Values estimated by a neural network (not simulated directly).

Compound	Symmetry	Method	Predicted electronic band gap [eV]
Be2Zn6Cd2Fe	#123	ML-r²SCAN	0.00
CsTlSbF5	#63	ML-r²SCAN	4.55